{"formula": "GaB(112) surface", "sg": "No. 12", "xc": "ML-r²SCAN", "WF [eV]": 4.31}
{"formula": "NiCuAs4O12", "sg": "No. 5", "xc": "ML-r2SCAN, quasi-harmonic to first order", "average linear CTE at 300 K (r2SCAN) [ppm/K]": 5.9}
{"formula": "a-Hf-Ta-Zr-Ge-O (cation ratio Hf:Ta:Zr:Ge = 54:19:14:13)", "xc": "ML-r2SCAN with HSE06's shift", "remark": "a learned potential made the glass; this method failed a lab check", "predicted Tauc-plot optical bandgap [eV]": 5.03}
{"formula": "Zr2ThN4", "sg": "No. 15", "xc": "ML-r²SCAN", "remark": "without LO-TO splitting", "ω_max(Γ) [1/cm]": 706}
{"formula": "Os(0001) bonded to V2O5(001)", "xc": "ML-r2SCAN+rVV10", "remark": "this method failed a lab check", "work of separation (WoS) [J/m^2]": 1.14}
{"formula": "Mg4CaSi3(111) surface", "sg": "No. 123", "xc": "an ML model of the study of adsorption in HSE06 (starting from r2SCAN's structures)", "adsorption energy E_ads of N at the HSE06 level [eV]": -0.33}
{"formula": "Bi2RbBr7", "sg": "No. 2", "xc": "ML-r2SCAN+rVV10", "mh* [mₑ]": 3.9}
{"formula": "a-Te-Ge-Sb-Ga (8 at.% Ge, 6 at.% Sb and 4 at.% Ga, balance Te)", "xc": "ML-r2SCAN+D3", "remark": "a learned potential made the glass", "formation energy per atom (ΔEf) [eV atom⁻¹]": 0.05}
{"formula": "PtW2Mn3", "sg": "P63/mmc", "xc": "ML-r²SCAN", "modulus of rigidity [GPa]": 113}
{"formula": "Al7CuBa2", "sg": "No. 115", "xc": "ML-r²SCAN", "predicted electronic band gap [eV]": 0.00}
{"formula": "a-As-Al-Te-Ge (28 at.% Al, 19 at.% Te and 9 at.% Ge, balance As)", "xc": "ML-r2SCAN with HSE06's shift", "remark": "a learned potential made the glass; this method failed a lab check", "predicted Tauc-plot optical bandgap [eV]": 1.22}
{"formula": "Na(110) on TiO2(100) (rutile structure)", "xc": "ML-r2SCAN+rVV10 with HSE06 band edges", "n-type Schottky barrier [eV]": 0.17}
{"formula": "Sn6Ni6Ca", "sg": "No. 71", "xc": "ML-r²SCAN", "plasma energy [eV]": 3.32}
{"formula": "Nb3Ta5(113) surface", "sg": "No. 123", "xc": "ML-r²SCAN", "WF [eV]": 4.01}
{"formula": "Mg2YV", "sg": "No. 123", "xc": "ML-r²SCAN", "modulus of rigidity [GPa]": 30.8}
{"formula": "Sc2Fe3Zr(100) surface", "sg": "No. 12", "xc": "ML-r²SCAN", "surface formation energy [J/m^2]": 1.68}
{"formula": "Fe5Cs15Se6S9", "sg": "No. 64", "xc": "ML-r2SCAN+rVV10", "average linear thermal expansivity at T = 300 K [ppm/K]": 24.0}
{"formula": "Bi2SSe2", "sg": "Pnma", "xc": "ML-r2SCAN+rVV10", "average electron effective mass [mₑ]": 0.38}
{"formula": "In2Te3(10-10) surface", "sg": "No. 169", "case": "from the bulk band edges", "xc": "ML-r2SCAN+rVV10", "ionization potential [eV]": 5.36}
{"formula": "TaSb2(20-1) (C2/m)/Cu2CdSiS4(110) (Pmn21) Schottky contact", "xc": "ML-r2SCAN+rVV10 with HSE06 band edges", "remark": "this method failed a lab check", "n-type Schottky barrier [eV]": 1.53}
{"formula": "PaAlKN3", "sg": "No. 63", "xc": "ML-r²SCAN", "average LTC at 300 K excluding isotope scattering, from r2SCAN Boltzmann transport calculations [W m⁻¹ K⁻¹]": 8.7}
{"formula": "MoWSeS3", "sg": "No. 156", "xc": "ML-r2SCAN+rVV10", "B0 [GPa]": 57}
{"formula": "Ca(001) bonded to La2SiO5(−101)", "xc": "ML-r2SCAN+rVV10 with HSE06 band edges", "n-type Schottky barrier [eV]": 1.27}
{"formula": "amorphous Co-B-Al-Hf alloy (18 at.% B, 16 at.% Al and 3 at.% Hf, balance Co)", "xc": "ML-r²SCAN", "remark": "a learned potential made the glass", "density ρ [g/cc]": 7.67}